Crystal & Space group & Case & Theory & Solution energy E_sol (elemental solute reference) [eV] \\
\hline
hexagonal Zr & P63/mmc & isolated Mn solute atom & ML-r2SCAN & 0.4 \\